Machine-learning estimates, not calculations

- monoclinic HfO2, one Ba atom in place of a host Hf atom and an extra Be atom between lattice sites side by side: surrogate HSE06 pair binding energy for a Fermi level at the host's own trapped hole's level -0.2 eV